Surrogate-model predictions

Task: estimate the ML-estimated r2SCAN+rVV10 result for Sb(0001) (R3̄m) grown on Cr₂AlC(0001) (P6₃/mmc).
Answer: interface separation energy 2.1 J m-2